Machine-learning estimates, not calculations

Calculations on CuAlS$_{2}$ (101) grown on HfSe$_{3}$ (001) with surrogate r2SCAN+rVV10 yield a work of separation of 0.28 J/m². With surrogate r2SCAN+rVV10, we obtain for InGaP$_{2}$ (001) [zincblende (100)] grown on Li$_{2}$Te (111) a work of separation of 0.7 J/m². Calculations on AlF$_{3}$ (01$\bar{1}$2) grown on MgI$_{2}$ (0001) with surrogate r2SCAN+rVV10 yield a work of separation of 0.16 J/m². Calculations on BaNiF$_{6}$ (10$\bar{1}$0) grown on cubic ZnS (110) with surrogate r2SCAN+rVV10 yield a work of separation of 0.27 J/m². With surrogate r2SCAN+rVV10, we obtain for Cu$_{3}$Au (100) grown on ZrGe (110) a work of separation of 2.86 J/m². With surrogate r2SCAN+rVV10, we obtain for RuO$_{2}$ (101) grown on LaH$_{2}$ (111) a work of separation of 3.79 J/m². With surrogate r2SCAN+rVV10, we obtain for NbRh$_{3}$ (111) grown on SrF$_{2}$ (111) (remark: this method failed a lab check: work of separation) a work of separation of 0.75 J/m². Calculations on Hf (0001) on top of SrVO$_{3}$ (110) (cubic perovskite type) with surrogate r2SCAN+rVV10 (remark: this method has passed no lab check, and failed one on pairs that react) yield a work of separation of 3.21 J/m². Calculations on Bi(0001) on SiC(10−10) (4H structure) with surrogate r2SCAN+rVV10 (remark: this method failed its lab check) yield a work of separation of 1.2 J/m². Calculations on SrMg$_{2}$As$_{2}$ (0001) grown on TiO$_{2}$ (112) [I4$_{1}$/amd] with surrogate r2SCAN+rVV10 yield a work of separation of 0.77 J/m². Calculations on Ta$_{2}$C (0001) grown on CaI$_{2}$ (0001) with surrogate r2SCAN+rVV10 (remark: this method failed a lab check: work of separation) yield a work of separation of 0.39 J/m². Calculations on TiSe (10$\bar{1}$0) grown on NiS (10$\bar{1}$1) with surrogate r2SCAN+rVV10 yield a work of separation of 1.39 J/m². With surrogate r2SCAN+rVV10, we obtain for Ni$_{3}$Sn$_{4}$ (001) grown on LaCuO$_{3}$ (01$\bar{1}$2) a work of separation of 2.92 J/m². With surrogate r2SCAN+rVV10, we obtain for SrCaGe (001) grown on CaSe (100) a work of separation of 0.62 J/m². Calculations on Ba$_{3}$As$_{2}$O$_{8}$ (01$\bar{1}$2) grown on KLaO$_{2}$ (10$\bar{1}$4) with surrogate r2SCAN+rVV10 yield a work of separation of 0.75 J/m². Calculations on Im-3m Nb(110) on I-42d CuGaTe2(110) with surrogate r2SCAN+rVV10 (remark: this method failed a lab check: work of separation) yield a work of separation of 2.31 J/m². Calculations on F-43m InP(110) on R-3m CdCN2(01-12) with surrogate r2SCAN+rVV10 yield a work of separation of 0.47 J/m². With surrogate r2SCAN+rVV10, we obtain for Cu (111) grown on KPrS$_{2}$ (0001) (remark: this method failed a lab check: work of separation) a work of separation of 0.41 J/m². Calculations on P42/mnm TaO2(110) on Pm-3m ThRh3(111) with surrogate r2SCAN+rVV10 yield a work of separation of 2.22 J/m². With surrogate r2SCAN+rVV10, we obtain for Pcca BiGaO3(010) on Fm-3m PbF2(111) a work of separation of 0.32 J/m². With surrogate r2SCAN+rVV10, we obtain for PtGe (001) grown on Na (100) a work of separation of 1.49 J/m². With surrogate r2SCAN+rVV10, we obtain for W$_{5}$Si$_{3}$ (101) grown on YbIn (111) a work of separation of 2.78 J/m². Calculations on BeSe (110) grown on SiC (110) [F$\bar{4}$3m] with surrogate r2SCAN+rVV10 yield a work of separation of 1.49 J/m². Calculations on Pm-3m HfRu(100) on Pn-3m SiC2N4(100) with surrogate r2SCAN+rVV10 (remark: this method failed a lab check: work of separation) yield a work of separation of 2.59 J/m². With surrogate r2SCAN+rVV10, we obtain for Fm-3m ZrN(100) on Pm-3n Mo3Si(110) a work of separation of 3.16 J/m². Calculations on Pm-3m NbRh3(111) on P-3m1 Ac2O3(0001) with surrogate r2SCAN+rVV10 (remark: this method failed a lab check: work of separation) yield a work of separation of 2.02 J/m². With surrogate r2SCAN+rVV10, we obtain for hexagonal Co (0001) grown on Ti$_{5}$Si$_{3}$ (10$\bar{1}$1) a work of separation of 4.11 J/m². With surrogate r2SCAN+rVV10, we obtain for Pm-3m YMg(100) on P4/mmm MnIr(101) a work of separation of 3.1 J/m². Calculations on Ir (110) grown on PtSn (10$\bar{1}$0) with surrogate r2SCAN+rVV10 yield a work of separation of 3.21 J/m². Calculations on AlF3(01-12) (R-3c) covered by K2PtCl4(001) (P4/mmm) with surrogate r2SCAN+rVV10 yield a work of separation of 0.2 J/m². With surrogate r2SCAN+rVV10, we obtain for Fm-3m YB12(110) on Fd-3m C(100) (remark: this method failed a lab check: work of separation) a work of separation of 5.24 J/m². With surrogate r2SCAN+rVV10, we obtain for P-1 HfZrO4(101) [baddeleyite (-101)] on P-3m1 SrZn2As2(10-11) a work of separation of 0.95 J/m².